Estimated by a model fitted to DFT

ML-r²SCAN+rVV10 gives Fm-3m Au(111) on R-3m Ca2PI(0001) (remark: this method failed a lab check: work of separation) a work of separation of 0.3 J/m².